Properties predicted by machine learning (not calculations).

We ran ML-r2SCAN meta-GGA on BaSrCd4Si4O14 in Pc and found that its optical dielectric constant is 3.1.

We ran ML-HSE06 hybrid DFT on Ho₆O₁₂W in P1 and found that its optical dielectric constant is 3.9.

When Al₂B₈Br₃O₁₈Sr₄Tl in P4₂nm is calculated with ML-r2SCAN meta-GGA, the high-frequency dielectric constant ε_∞ (r2SCAN) is 2.9.

When F₇H₅K₂ in P2₁/c is calculated with ML-HSE06 hybrid DFT, the optical dielectric constant is 1.9.

When Cs₂Se in Fm3̄m is calculated with ML-r2SCAN and r2SCAN+rVV10, the optical dielectric constant is 3.4.

We ran ML-r2SCAN meta-GGA on O₃SrTi in P6₃ and found that its high-frequency dielectric constant ε_∞ (r2SCAN) is 4.6.

We ran ML-HSE06, on the structure from r2SCAN+rVV10 on AsFLiO₄P in P1̄ and found that its high-frequency dielectric constant (HSE06) is 2.6.

When CdO₄TlV in P2₁2₁2₁ is calculated with ML-r2SCAN meta-GGA, the high-frequency dielectric constant ε_∞ (r2SCAN) is 4.5.